BeSrSi2B5 (Cmcm, no. 63) / ML-r2SCAN / estimated band gap 0.00 eV